README: all listed values are machine-learned estimates of what the stated method would give and should not be cited as calculations or measurements. Some random noise has been added.

For the binding energy of the complex (neutral defects, positive = bound) of H on O's site next to interstitial Cr in wurtzite BeO (P63mc), estimated HSE06 hybrid DFT yields 4.00 eV.
In estimated HSE06 hybrid DFT, the binding energy of the complex (positive if bound) for neutral pair from neutral constituents associated with a complex of a vacancy on the O sublattice and Co incorporated on the Hf sublattice (VO–CoHf) in hafnium oxide (HfO2) (Pca2_1, no. 29) is about 4.2 eV.
In this work, the association energy for neutral pair from neutral constituents (positive means attraction) for a vacancy of Cd next to Ba on Cd's site in zinc-blende CdTe (F-43m) at the estimated HSE06 hybrid DFT level is about 0.3 eV.
The estimated HSE06 hybrid DFT result for the binding energy of the complex (energy cost of separating the pair) for neutral defects of interstitial Ru next to interstitial vanadium in ceria (CeO2) (Fm-3m) is 0.49 eV.
The estimated HSE06 hybrid DFT result for the association energy (neutral defects, positive if bound) of the Ba_Sr–Ti_i pair in tetragonal SrTiO3 (I4/mcm, no. 140) is 0.4 eV.
Note that the estimated HSE06 hybrid DFT complex binding energy for neutral defects (isolated defects minus complex) for a complex of copper at an interstitial site and oxygen at the tellurium position in zinc-blende cadmium(II) telluride is 0.1 eV.
Within estimated HSE06 hybrid DFT, the binding energy (positive if they attract) (between neutral defects) for F at an interstitial site next to Cr at an interstitial site in ceria (CeO<sub>2</sub>) comes to 2.6 eV.
We consider the Ag_i–Cl_i pair in orthorhombic Si2N2O (Cmc2_1, #36), for which the estimated HSE06 hybrid DFT binding energy of the complex (positive means attraction) for neutral defects is about 3.99 eV.
